Machine-learned estimates follow: all values approximate what the named method would give, and none is a calculation or measurement. Some random noise has been added.

Q: What is the ML-estimated HSE E<sub>b</sub> (neutral pair from neutral constituents, isolated defects minus complex) for a W–Zr defect pair (W<sub>i</sub>–Zr<sub>i</sub>) in cubic BAs (F-43m)? A: about 1.4 eV.
At the ML-estimated HSE level, the binding energy Eb (neutral defects, positive means attraction) for a Cd-for-Zn substitution paired with W at an interstitial site in cubic zinc sulfide is about 0.5 eV.
For the neutral complex binding energy of the Mg-on-W substitution adjacent to the Nb adatom in WSe$_2$ monolayer, ML-estimated HSE yields 2.8 eV.
This section concerns the vacancy-Mn pair (V_As–Mn_In) in CuAu-I ordered As2GaIn (P-4m2, chemically ordered alloy), whose binding energy (neutral pair from neutral constituents, energy released on pairing) in ML-estimated HSE is about 0.10 eV.
In this work, the binding energy (positive if they attract) (between neutral defects) for Ni on Hf's site next to interstitial Na in HfO2 (Pca21) at the ML-estimated HSE level is 6.52 eV.
We consider the titanium-chromium pair ($\mathrm{Ti_{Sn}}$–$\mathrm{Cr_{i}}$) in cassiterite (SnO$_2$), for which the ML-estimated HSE E$_{bind}$ for neutral defects (isolated defects minus complex) is about 1.11 eV.
The binding energy (positive if they attract) (between neutral defects) that ML-estimated HSE assigns to the (Ag_Sc + B_Sc) complex in cubic scandium(III) oxide is 0.07 eV.
Within the ML-estimated HSE approximation, the binding energy (positive if they attract) (between neutral defects) for an interstitial vanadium atom neighboring a selenium-for-oxygen substitution in hexagonal La2O3 takes the value 0.19 eV.
